{"compound": "La8Zn5Ni18", "space_group": "P-3m1", "method": "ML-r²SCAN+rVV10", "cohesive energy [eV/atom]": 4.50}
{"compound": "intermetallic NbTlMo2", "space_group": "P4/mmm, No. 123", "method": "ML-DFT (r2SCAN)", "cohesive energy [eV/atom]": 4.72}